Estimates, from a fitted model

# ML-estimated heat of formation [eV/atom]
K2CF6 = -2.7
Y3In = -0.42
NaMg13 = 0.01
AlBFe = -0.33
iron triiodide (FeI3) = -0.30
ZnVF6 = -2.9
La2MoN3 (Immm) = -1.3
OI2 (C2/c) = -0.15
Fe1.7Ti0.3O3 = -2.0
YZn13 = -0.21
Na2TaCl6 (Fm-3m) = -1.8
Tl0.9Sn0.1Sb = -0.04
Cr8S9 (R-3m) = -0.9
Pt2Sb = -0.36
B2Sr = -0.27
Ba3Si6Zr8 (Fmmm) = -0.64
Ba2SSe = -2.4
HfTlF5 = -3.4
Be2Hf = -0.27
K6I2Cl2O17 = -1.0
FeTa3O9 = -2.8
MgTa5Mn6Ge6C3 = -0.33
TlRbS2 = -0.76
Nb3O5 = -2.6